Estimates, from a fitted model

For each compound: ML-estimated enthalpy of formation ΔH_f [eV/atom]; ML-estimated bulk modulus [GPa]; ML-estimated Debye temperature [K]; ML-estimated coefficient of thermal expansion [ppm/°C]
potassium indium telluride (K0.0292In0.9438Te) | -0.40 28 158 22.7
cubic terbium ruthenium sulfide (Tb0.04Ru0.96S1.97) [Pa-3] | -0.73 190 525 7.3
lithium sulfide (Li2S2) | -1.14 32 401 25.1
gold iodide (AuI3) | -0.06 13 104 35.3
Se2SN2F | 0.09 13 173 28.1
Li3Bi2H6Br3O6 | -1.31 27 230 25.3
RbS2 | -0.81 14 168 34.4
orthorhombic magnesium lutetium oxide (MgLu2O4) [Pnma] | -3.62 140 417 9.1
intermetallic Zr5Sc | -0.08 80 287 7.1
intermetallic SrIr6 | -0.08 230 309 7.1
Ag(CuSe)2 | -0.16 66 196 17.4
sodium iron selenide (NaFeSe2) | -0.73 27 193 20.3
aluminum arsenide (AlAs3) | -0.27 61 296 10.0
orthorhombic CRu3 [Pmmn] | 0.07 310 460 7.1
tetragonal lanthanum germanide (LaGe2) [I4/mmm] | -0.70 71 244 14.7
Fe2Ge | -0.08 150 362 14.8
LaTaN2 | -1.53 200 408 7.9
orthorhombic iron gold sulfide (FeAuS3) [Pnma] | -0.31 51 236 11.9
NaIBr2 | -0.97 12 114 39.3
MgPt2 | -0.60 170 268 10.8
LaCoTeBr3 | -1.42 25 158 19.8
magnesium antimonide (MgSb) | -0.37 42 248 13.6
PBrF6 | -2.09 10 178 32.9
ytterbium erbium cobalt silicide (Yb15Er2Co2Si11) | -0.73 71 260 13.0
EuIr2 | -0.58 170 216 10.3
YTcO4F2 | -2.63 57 325 15.2
silver indium nickel telluride (Ag0.97InNi0.03Te2) | -0.29 35 157 6.9
intermetallic PdSn5 | -0.24 67 213 17.1
Cl2Co3La6O13Si | -3.04 110 365 11.5
NH4Al(MoO4)2 | -1.71 45 400 15.9
cobalt osmium oxide (Co2Os3O8) | -1.14 220 394 6.6
Ru0.4Rh0.6S1.95 | -0.57 150 384 8.7